## Hf3Si2/GaN(0001)
ML-r2SCAN with HSE06 band edges results
remark: this method failed a lab check
electron barrier: 0.37 eV

## YPt2Zn3 [P6/mmm, hexagonal]
ML-r2SCAN results
plasma frequency: 5.79 eV

## a-SiO2–Al2O3–HfO2 (50.3 mol% SiO2, 19.8 mol% Al2O3, 29.9 mol% HfO2)
ML-r2SCAN+rVV10 results
remark: a learned potential made the glass
formation energy: -3.21 eV/atom

## In3S [Imma, orthorhombic]
ML-HSE06 results
estimated band gap: 0.00 eV

## La3ZnSn2(201) [Pnma, orthorhombic]
ML-r2SCAN+rVV10 results
surface energy: 1.01 J/m2

## Ti4Mn4Al [Pmma, orthorhombic]
ML-r2SCAN results
shear modulus: 62 GPa

## HfIrGe [Pnma, orthorhombic]
ML-PBEsol results
energy of formation: -0.87 eV/atom

## a-ZrO2–GeO2–Nb2O5–La2O3 (57.3 mol% ZrO2, 34.6 mol% GeO2, 5.9 mol% Nb2O5, 2.2 mol% La2O3)
ML-r2SCAN results
remark: a learned potential made the glass
static dielectric constant: 17.1

## MgCr2Se4 [Fd-3m, cubic]
ML-HSE06 results
estimated band gap: 1.68 eV

## I4/mcm Zr2Si(101) on R3m MoS2(0001), fit 2
ML-r2SCAN+rVV10 with HSE06 band edges results
remark: this method failed a lab check
electron barrier: 0.50 eV

## monolayer Bi2Se3 on Au(100)
ML-r2SCAN+rVV10 with HSE06 band edges results
remark: this method failed a lab check
electron barrier: -0.71 eV

## MoSi2N4 monolayer/VN(100) interface
ML-r2SCAN+rVV10 results
unrelaxed work of separation: 0.44 J/m²

## KBa5Bi6O18(01-11) [P3, trigonal]
ML-r2SCAN results
work function: 4.12 eV

## GdSc7Cu4S4 [Cmmm, orthorhombic]
ML-r2SCAN results
plasma energy in r2SCAN: 2.81 eV

## Zn4InAlO7 [P63/mmc]
ML-r2SCAN results
electronic permittivity: 3.92

## Mg3Ta3Tc2O14 [Cc, monoclinic], temperature: 300
ML-r2SCAN results
mean lattice thermal conductivity with one isotope of each element at 300 K by the Boltzmann equation in r2SCAN: 3.5 W/(m K)

## Cs3H5C6I10NF [P212121, orthorhombic]
ML-r2SCAN+rVV10 results
mean electron mass: 2.41 m_e

## Sn3GeO8 [Immm, orthorhombic], Ge–Sn antisite pair, charge: 0
ML-r2SCAN results
energy to exchange two nearby atoms: -0.17 eV

## Cr3Ga/AlN(000-1)
ML-r2SCAN results
interface energy: 2.80 J/m²

## Na20Mn5Ni15S16O24 [C2/m, monoclinic]
ML-r2SCAN+U results
energy of formation: -1.38 eV/atom

## V(110)–Mg-ended cubic perovskite-type KMgF3(001) interface
ML-r2SCAN+rVV10 with HSE06 band edges results
electron barrier: 3.47 eV

## F2NiH5 [C2/c, monoclinic]
ML-r2SCAN results
bulk modulus: 36.5 GPa

## a-Al0.43La0.29Y0.28O1.11N0.26
an ML model of a learned potential results
density: 4.72 g/cm³

## Rb2CuCdF6 [Pmc21]
ML-r2SCAN results
electronic permittivity by r2SCAN: 2.59